{"compound": "AuK3Se2(01-12)", "space_group": "R-3c", "method": "ML-r2SCAN+rVV10", "surface formation energy [J m⁻²]": 0.31}
{"compound": "amorphous HfO2-ZrO2-SiO2 (molar ratio 64:22:14)", "method": "ML-r2SCAN", "remark": "a learned potential made the glass", "εs": 17.4}
{"compound": "Ag5In2Sc3F25", "space_group": "P1", "method": "ML-r2SCAN", "effective mass of holes [m_0]": 13.6}
{"compound": "Ba3Mn2Fe2O5Se2", "space_group": "I4/mmm", "method": "ML-r2SCAN and PBEsol+U", "high-frequency dielectric constant": 6.81}